# Approximate values from a learned model (not calculations)

YBiOSe2 (P4/nmm)
functional: ML-r²SCAN+rVV10
zero-point vibrational energy (ZPVE): 33 meV atom⁻¹

H3AsO4 (P21/c)
functional: ML-r²SCAN + spin-orbit coupling
SOC-induced spin-splitting parameter α (conduction band): 0.000 eV Å